Machine-learning estimates, not calculations

HfZrO4 (Pc), Al on Zr's site next to Fe on Hf's site, an ordered alloy / estimated HSE06 / binding energy Eb for (Al_Zr–Fe_Hf)^4- from Al_Zr^- + Fe_Hf^3- (isolated defects minus complex): -0.16 eV
monoclinic HfO2 (P21/c), B on Hf's site next to Mg on Hf's site / estimated HSE06 / binding energy Eb for neutral pair from neutral constituents (isolated defects minus complex): 1.37 eV